Surrogate-model predictions

film of Li(110) on AlN(11-20)
functional: surrogate r²SCAN+rVV10
remark: this method failed a lab check: work of separation
work of separation per unit area: 1.45 J/m^2

Pnma Ru4Si3(001) on F-43m ScAuSn(100)
functional: surrogate r²SCAN+rVV10
remark: this method failed a lab check: work of separation
work of separation per unit area: 2.61 J/m^2

P42/mnm IrO2(110) on P212121 BeO2H2(001)
functional: surrogate r²SCAN+rVV10
remark: this method failed a lab check: work of separation
work of separation per unit area: 1.28 J/m^2

film of ScSi(111) on cubic C(100)
functional: surrogate r²SCAN+rVV10
remark: this method failed a lab check: work of separation
work of separation per unit area: 3.54 J/m^2

film of Pt2Ge(10-11) on SiC2N4(100)
functional: surrogate r²SCAN+rVV10
remark: this method failed a lab check: work of separation
work of separation per unit area: 0.91 J/m^2

film of NaO(10-10) on SrBi2O4(100)
functional: surrogate r²SCAN+rVV10
work of separation per unit area: 0.78 J/m^2

film of Mg(10-11) on tetragonal YSi2(103)
functional: surrogate r²SCAN+rVV10
work of separation per unit area: 1.43 J/m^2

film of ErMg(111) on Bi(0001)
functional: surrogate r²SCAN+rVV10
work of separation per unit area: 2.14 J/m^2